Estimated by a model fitted to DFT

crystal; space group; case; theory; result
tetragonal strontium titanium trioxide; No. 140; Sr-site Be next to Sr-site Cu; ML-estimated HSE06; binding energy for (Be(Sr)–Cu(Sr))³⁺ formed from Be(Sr)¹⁺ + Cu(Sr)¹⁺ + h⁺ (positive = bound) 0.39 eV
cubic diindium trioxide; -; In-site Al next to O-site Cl; ML-predicted HSE06; binding energy for neutral pair from neutral constituents (positive = bound) 0.38 eV
wurtzite beryllium monoxide; -; Be-site B next to the N interstitial; estimated HSE06; binding energy for (B(Be)–Nᵢ)³⁺ formed from B(Be)¹⁺ + Nᵢ²⁺ (positive = bound) -0.9 eV
A-type lanthanum sesquioxide; -; La-site Ta next to the vanadium interstitial; estimated HSE06; binding energy for Fermi energy at the conduction band edge (positive = bound) 1.17 eV
o-hafnium(IV) oxide; No. 29; Hf-site C next to the Cr interstitial; surrogate HSE06; binding energy for (C(Hf)–Crᵢ)⁴⁺ formed from C(Hf)⁰ + Crᵢ⁴⁺ (positive = bound) 2.61 eV
diamond cubic Si; Fd-3m; Ge on Si's site next to Pd on Si's site; ML-HSE06; binding energy for Fermi energy at the conduction band edge (positive = bound) 0.01 eV
carbon; No. 227; substitutional As next to substitutional Zn; estimated HSE06; binding energy for (As(C)–Zn(C))¹⁻ formed from As(C)¹⁺ + Zn(C)²⁻ (positive = bound) 1.85 eV
cubic boron monoarsenide; -; As-site Ga next to B-site Mn; ML-HSE06; binding energy for neutral pair from neutral constituents (positive = bound) 0.63 eV
wurtzite AlN; P63mc; S on N's site next to Sn on Al's site; ML-HSE06; binding energy for Fermi energy at mid-gap (positive = bound) -0.8 eV
h-BN; P63/mmc; P on B's site next to Si on B's site; ML-estimated HSE06; binding energy for neutral pair from neutral constituents (positive = bound) 0.68 eV
2H-tungsten(IV) sulfide; -; W-site Ti next to the Cu interstitial; estimated HSE06; binding energy for (Ti(W)–Cuᵢ)¹⁻ formed from Ti(W)²⁻ + Cuᵢ¹⁺ (positive = bound) 1.26 eV
indium gallium zinc oxide; No. 10; O-site F next to the Mn interstitial, alloy in an ordered configuration; ML-estimated HSE06; binding energy for Fermi energy at the conduction band edge (positive = bound) 0.16 eV
cadmium(II) telluride; -; Cd-site K next to Cd-site Sb; estimated HSE06; binding energy for (K(Cd)–Sb(Cd))⁰ formed from K(Cd)¹⁻ + Sb(Cd)¹⁺ (positive = bound) 0.38 eV
2H-tungsten(IV) selenide; -; W-site Ca next to Se-site P; estimated HSE06; binding energy for neutral pair from neutral constituents (positive = bound) 0.76 eV
gallium monoarsenide; -; As-site Si next to the Li interstitial; ML-predicted HSE06; binding energy for Fermi energy at the valence band edge (positive = bound) 0.37 eV
α-quartz GeO2; P3121; B on Ge's site next to interstitial Cr; estimated HSE06; binding energy for (B(Ge)–Crᵢ)²⁺ formed from B(Ge)⁰ + Crᵢ²⁺ (positive = bound) 1.49 eV
CuAu-I ordered InGaAs₂; -; In-site Hf next to In-site La, alloy in an ordered configuration; estimated HSE06; binding energy for (Hf(In)–La(In))¹⁺ formed from Hf(In)¹⁺ + La(In)⁰ (positive = bound) 0.04 eV
4H-SiC; P63mc; B on Si's site next to Ge on C's site; estimated HSE06; binding energy for (B(Si)–Ge(C))⁰ formed from B(Si)⁰ + Ge(C)⁰ (positive = bound) 1.86 eV
calcium difluoride; No. 225; Ca-site Sn next to Ca-site Y; ML-estimated HSE06; binding energy for (Sn(Ca)–Y(Ca))¹⁺ formed from Sn(Ca)⁰ + Y(Ca)¹⁺ (positive = bound) 0.14 eV
germanium; -; Co interstitial next to the Cu interstitial; estimated HSE06; binding energy for (Coᵢ–Cuᵢ)²⁺ formed from Coᵢ¹⁺ + Cuᵢ¹⁺ (positive = bound) -0.13 eV
gallium(III) antimonide; -; Ga-site Sr next to Ga-site Zn; estimated HSE06; binding energy for neutral pair from neutral constituents (positive = bound) 0.07 eV
indium monophosphide; -; In-site B next to P on the In site; estimated HSE06; binding energy for Fermi energy at mid-gap (positive = bound) 0.02 eV
zinc-blende GaP; F-43m; interstitial H next to interstitial Li; ML-estimated HSE06; binding energy for (Hᵢ–Liᵢ)²⁺ formed from Hᵢ¹⁺ + Liᵢ¹⁺ (positive = bound) -0.26 eV
zinc telluride; -; Zn-site Nb next to the Co interstitial; ML-predicted HSE06; binding energy for (Nb(Zn)–Coᵢ)¹⁺ formed from Nb(Zn)⁰ + Coᵢ¹⁺ (positive = bound) 0.29 eV